Estimates from a network trained on simulations for materials that may not exist (not simulated directly).

With ML-r²SCAN+U, we obtain for monoclinic barium americate (space group C2/c) a shear modulus G of 45.1 GPa.
Calculations on trigonal Ga14Ag6Pd9W3 (space group P-3m1) with ML-r2SCAN yield a plasma frequency of 4.18 eV.